ML estimates for materials that may not exist (not calculations).

crystal & theory & remark & total dielectric constant (electronic + ionic) \\
\hline
glassy 51TiO$_2$–37GeO$_2$–12SiO$_2$ (mol%) & ML-DFT-r2SCAN & a learned potential made the glass & 12.2 \\
glassy 62.2MgO–26.7TiO$_2$–11.1Nb$_2$O$_5$ (mol%) & ML-DFT-r2SCAN & a learned potential made the glass & 18.1 \\
glassy Si$_{64}$H$_{27}$P$_5$O$_4$ (mass density 1.809 g cm⁻³) & ML-DFT-r2SCAN & a learned potential made the glass & 9.4 \\
glassy As$_{57}$P$_{10}$Se$_{33}$ & ML-DFT-r2SCAN & a learned potential made the glass & 13.6 \\